Surrogate-model predictions

- β-Si3N4 [P63/m], Si on N's site next to Zn on Si's site: ML-estimated HSE06 (remark: shallow levels aren't counted) trap level Et − Ev (0/-) 2.74 eV